{"compound": "orthorhombic cadmium diphosphide", "system": "Te atom occupying a P lattice site (TeP)", "method": "ML-HSE06", "remark": "further charges may be stable", "donor level (0/+) above E_v [eV]": 1.54}
{"compound": "tetragonal tin dioxide (SnO2)", "space_group": "P42/mnm, No. 136", "system": "Cl atom occupying an O lattice site (ClO)", "method": "ML-r2SCAN with HSE06 band edges", "remark": "further charges may be stable", "donor level (0/+) above E_v [eV]": 2.81}
{"compound": "MgCd2BeS4", "space_group": "I-4", "system": "interstitial S", "method": "ML-r2SCAN+rVV10 with HSE06 band edges", "remark": "further charges may be stable", "donor level (0/+) above E_v [eV]": 0.70}
{"compound": "tetragonal Hf3SiO8", "space_group": "I-42m, No. 121", "system": "F atom occupying an O lattice site (FO)", "method": "ML-r2SCAN with HSE06 band edges", "remark": "further charges may be stable", "donor level (0/+) above E_v [eV]": 5.54}
{"compound": "orthorhombic CuHg2InS4", "space_group": "Pmn21, No. 31", "system": "H interstitial (H_i)", "method": "ML-r2SCAN with HSE06 band edges", "remark": "further charges may be stable", "donor level (0/+) above E_v [eV]": 0.71}
{"compound": "trigonal ordered Mg0.5Zn0.5Se0.5S0.5", "space_group": "P3m1, No. 156", "system": "Gd atom occupying a Zn lattice site (GdZn)", "method": "ML-r2SCAN with HSE06 band edges", "remark": "further charges may be stable; 4f levels left out", "donor level (0/+) above E_v [eV]": 2.95}
{"compound": "orthorhombic calcium iodide (CaI2)", "space_group": "Pnma, No. 62", "system": "Nd atom occupying a Ca lattice site (NdCa)", "method": "ML-HSE06", "remark": "further charges may be stable; 4f levels left out", "donor level (0/+) above E_v [eV]": 3.47}
{"compound": "monoclinic Mg4O(AsO4)2", "space_group": "P21/c, No. 14", "system": "Mg self-interstitial (Mg_i)", "method": "ML-r2SCAN with HSE06 band edges", "remark": "further charges may be stable", "donor level (0/+) above E_v [eV]": 4.13}
{"compound": "SrCa5O6", "space_group": "C2/m", "system": "C on O's site", "method": "ML-r2SCAN with HSE06 band edges", "remark": "further charges may be stable", "donor level (0/+) above E_v [eV]": 2.14}
{"compound": "MgGeAs2", "space_group": "I-42d", "system": "As vacancy", "method": "ML-DD-RSH-CAM", "remark": "further charges may be stable", "donor level (0/+) above E_v [eV]": 0.48}
{"compound": "tetragonal LiGa3As2Te2", "space_group": "P-4m2, No. 115", "system": "Si atom occupying a Ga lattice site (SiGa)", "method": "ML-r2SCAN with HSE06 band edges", "remark": "further charges may be stable", "donor level (0/+) above E_v [eV]": 1.30}
{"compound": "cubic copper vanadium telluride (Cu3VTe4)", "space_group": "P-43m, No. 215", "system": "Mo atom occupying a vanadium lattice site (Mo_V)", "method": "ML-r2SCAN+rVV10 with HSE06 band edges", "remark": "further charges may be stable", "donor level (0/+) above E_v [eV]": 0.73}
{"compound": "triclinic C10H9NO5S", "space_group": "P-1, No. 2", "system": "S vacancy defect (VS)", "method": "ML-HSE06", "remark": "further charges may be stable", "donor level (0/+) above E_v [eV]": 0.86}
{"compound": "AlN", "space_group": "F-43m", "system": "Si on Al's site", "method": "ML-HSE06", "remark": "further charges may be stable", "donor level (0/+) above E_v [eV]": 4.47}
{"compound": "monoclinic BaW4O9", "space_group": "C2/c, No. 15", "system": "Ir atom occupying a W lattice site (IrW)", "method": "ML-HSE06", "remark": "further charges may be stable", "donor level (0/+) above E_v [eV]": 0.48}
{"compound": "YBiSe3", "space_group": "P21/m", "system": "Zr on Y's site", "method": "ML-r2SCAN+rVV10 with HSE06 band edges", "remark": "further charges may be stable", "donor level (0/+) above E_v [eV]": 1.62}
{"compound": "triclinic C3H12NNaO8P2", "space_group": "P-1, No. 2", "system": "S atom occupying an O lattice site (SO)", "method": "ML-r2SCAN+rVV10 with HSE06 band edges", "remark": "further charges may be stable", "donor level (0/+) above E_v [eV]": 1.24}
{"compound": "tetragonal ordered MgSn0.5Si0.5P2", "space_group": "I-4, No. 82", "system": "In atom occupying a Sn lattice site (InSn)", "method": "ML-HSE06", "remark": "further charges may be stable", "donor level (0/+) above E_v [eV]": 0.15}
{"compound": "monoclinic Bi6ZnO7(PO4)2", "space_group": "C2, No. 5", "system": "N atom occupying an O lattice site (NO)", "method": "ML-HSE06", "remark": "further charges may be stable", "donor level (0/+) above E_v [eV]": 0.38}
{"compound": "monoclinic ordered In2Te3.5Se1.5", "space_group": "P2/m, No. 10", "system": "Te-on-In antisite (TeIn)", "method": "ML-HSE06", "remark": "further charges may be stable", "donor level (0/+) above E_v [eV]": 0.66}
{"compound": "cubic calcium selenide (CaSe)", "space_group": "Fm-3m, No. 225", "system": "La atom occupying a Ca lattice site (LaCa)", "method": "ML-r2SCAN+rVV10 with HSE06 band edges", "remark": "further charges may be stable", "donor level (0/+) above E_v [eV]": 2.94}
{"compound": "triclinic GePt2Se3S3", "space_group": "P-1, No. 2", "system": "S-on-Ge antisite (SGe)", "method": "ML-DD-RSH-CAM", "remark": "further charges may be stable", "donor level (0/+) above E_v [eV]": 0.44}
{"compound": "Sc4Hf3O12", "space_group": "P-1", "system": "O vacancy", "method": "ML-DD-RSH-CAM", "remark": "further charges may be stable", "donor level (0/+) above E_v [eV]": 5.19}
{"compound": "tetragonal ordered Cd0.2Zn0.8O", "space_group": "I-4m2, No. 119", "system": "Ir atom occupying a Cd lattice site (IrCd)", "method": "ML-HSE06", "remark": "further charges may be stable", "donor level (0/+) above E_v [eV]": 1.61}
{"compound": "orthorhombic BeGeN2", "space_group": "Pna21, No. 33", "system": "N vacancy defect (VN)", "method": "ML-HSE06", "remark": "further charges may be stable", "donor level (0/+) above E_v [eV]": 3.22}
{"compound": "tetragonal B2AsP", "space_group": "I-42d, No. 122", "system": "B self-interstitial (B_i)", "method": "ML-DD-RSH-CAM", "remark": "further charges may be stable", "donor level (0/+) above E_v [eV]": 0.84}
{"compound": "monoclinic ordered BeSn0.5Si0.5As2", "space_group": "C2/c, No. 15", "system": "Sn-on-Be antisite (SnBe)", "method": "ML-DD-RSH-CAM", "remark": "further charges may be stable", "donor level (0/+) above E_v [eV]": 1.18}
{"compound": "tetragonal NaCu2VS4", "space_group": "P-42m, No. 111", "system": "W atom occupying a vanadium lattice site (W_V)", "method": "ML-HSE06", "remark": "further charges may be stable", "donor level (0/+) above E_v [eV]": 1.26}
{"compound": "Cd4BeSe5", "space_group": "I-4", "system": "In on Cd's site", "method": "ML-r2SCAN+rVV10 with HSE06 band edges", "remark": "further charges may be stable", "donor level (0/+) above E_v [eV]": 1.96}
{"compound": "perovskite lanthanum rhodate", "system": "F atom occupying an O lattice site (FO)", "method": "ML-HSE06", "remark": "further charges may be stable", "donor level (0/+) above E_v [eV]": 1.54}
{"compound": "orthorhombic vanadium pentoxide (V2O5)", "space_group": "Pmmn, No. 59", "system": "F atom occupying an O lattice site (F_O)", "method": "ML-r2SCAN+rVV10 with HSE06 band edges", "remark": "further charges may be stable", "donor level (0/+) above E_v [eV]": 2.50}
{"compound": "cubic ordered Hg0.25Cd0.75S", "space_group": "P-43m, No. 215", "system": "S self-interstitial (S_i)", "method": "ML-r2SCAN+rVV10 with HSE06 band edges", "remark": "further charges may be stable", "donor level (0/+) above E_v [eV]": 0.62}